Estimates for ideal, clean interfaces

Formula  Theory  Remark  Result
Ag2BaGeS4(100)/Ga2Te5(100) interface  estimated r2SCAN+rVV10  -  work per unit area to separate the interface into two free surfaces 0.58 J/m2
YMg(110)/Ti2AlC(0001) interface  estimated r2SCAN+rVV10  -  work per unit area to separate the interface into two free surfaces 2.87 J/m2
Co2MnGa(100)/HoRh(110) interface  estimated r2SCAN+rVV10  -  work per unit area to separate the interface into two free surfaces 3.59 J/m2
LaRh2(110)/TiTc(110) interface  estimated r2SCAN+rVV10  -  work per unit area to separate the interface into two free surfaces 3.94 J/m2
Pm-3m TmIn3(110) on Pm-3m TiIr3(110)  estimated r2SCAN+rVV10  -  work per unit area to separate the interface into two free surfaces 3.74 J/m2
P21/m TaS3(10-2) on P63/mmc Hf(10-10)  estimated r2SCAN+rVV10  -  work per unit area to separate the interface into two free surfaces 3.36 J/m2
Ta2C(0001)/LaMg2(111) interface  estimated r2SCAN+rVV10  -  work per unit area to separate the interface into two free surfaces 3.22 J/m2
SnO2(100)/BaMg2Sb2(10-11) interface  estimated r2SCAN+rVV10  -  work per unit area to separate the interface into two free surfaces 0.97 J/m2
P42/mnm CrO2(100) on F-43m ZnTe(100)  estimated r2SCAN+rVV10  this method failed a lab check: work of separation  work per unit area to separate the interface into two free surfaces 0.9 J/m2
BaZnOS(010)/Ca4P2O(001) interface  estimated r2SCAN+rVV10  -  work per unit area to separate the interface into two free surfaces 0.39 J/m2
TaB2(10-12)/TiIr3(100) interface  estimated r2SCAN+rVV10  -  work per unit area to separate the interface into two free surfaces 5.27 J/m2
R-3m CuRhO2(10-14) on Fdd2 Ag2O3(110)  estimated r2SCAN+rVV10  -  work per unit area to separate the interface into two free surfaces 2.15 J/m2
P63/mmc Ta4AlC3(0001) on P63/mmc Sc2O2S(0001)  estimated r2SCAN+rVV10  this method failed a lab check: work of separation  work per unit area to separate the interface into two free surfaces 1.6 J/m2
Fm-3m Ag(100) on P6/mmm YGa2(0001)  estimated r2SCAN+rVV10  -  work per unit area to separate the interface into two free surfaces 2.2 J/m2
SrRuO3(100)/VRh3(100) interface  estimated r2SCAN+rVV10  -  work per unit area to separate the interface into two free surfaces 3.36 J/m2
SrTl(111)/FeNi3(111) interface  estimated r2SCAN+rVV10  -  work per unit area to separate the interface into two free surfaces 2.28 J/m2
Ti8C5(01-12)/BaNb7O9(001) interface  estimated r2SCAN+rVV10  -  work per unit area to separate the interface into two free surfaces 3.08 J/m2
TaNi2(001)/cubic NbN(100) interface  estimated r2SCAN+rVV10  -  work per unit area to separate the interface into two free surfaces 3.51 J/m2
Cu(111) on a Ti-ended Ti3AlC2(0001) substrate  estimated r2SCAN+rVV10  this method has passed no lab check, and failed one on pairs that react  reversible work per unit area to separate the interface into two free surfaces 4.12 J/m2
YMg(110)/Zr3Si(100) interface  estimated r2SCAN+rVV10  -  work per unit area to separate the interface into two free surfaces 2.52 J/m2
TiTe2(0001)/Pt2Ge(10-11) interface  estimated r2SCAN+rVV10  -  work per unit area to separate the interface into two free surfaces 1.08 J/m2
NiGe(101)/TiO(001) interface  estimated r2SCAN+rVV10  -  work per unit area to separate the interface into two free surfaces 2.35 J/m2
ScPt3(100)/Ba2Nb5O9(001) interface  estimated r2SCAN+rVV10  -  work per unit area to separate the interface into two free surfaces 2.33 J/m2
TiIr3(100)/YGe(111) interface  estimated r2SCAN+rVV10  -  work per unit area to separate the interface into two free surfaces 3.78 J/m2
Sr2Sn(100)/Cs2ZrCl6(100) interface  estimated r2SCAN+rVV10  -  work per unit area to separate the interface into two free surfaces 0.27 J/m2
Pt(100)/TeO3(01-12) interface  estimated r2SCAN+rVV10  this method failed a lab check: work of separation  work per unit area to separate the interface into two free surfaces 2.38 J/m2
Pt(111)/NaBr(100) interface  estimated r2SCAN+rVV10  this method failed a lab check: work of separation  work per unit area to separate the interface into two free surfaces 0.65 J/m2
LaZn5(0001)/MoSi2(110) interface  estimated r2SCAN+rVV10  -  work per unit area to separate the interface into two free surfaces 2.89 J/m2
AlSb(111)A/RuTe2(111) interface  estimated r2SCAN+rVV10  -  work per unit area to separate the interface into two free surfaces 1.74 J/m2
Bi3Se4(0001)/Y2BiO2(103) interface  estimated r2SCAN+rVV10  -  work per unit area to separate the interface into two free surfaces 0.84 J/m2
Ce(111) on a ZrSi(210) substrate  estimated r2SCAN+rVV10  this method has passed no lab check, and failed one on pairs that react  reversible work per unit area to separate the interface into two free surfaces 2.66 J/m2
Sm2O2Te(101)/ThO2(111) interface  estimated r2SCAN+rVV10  -  work per unit area to separate the interface into two free surfaces 0.95 J/m2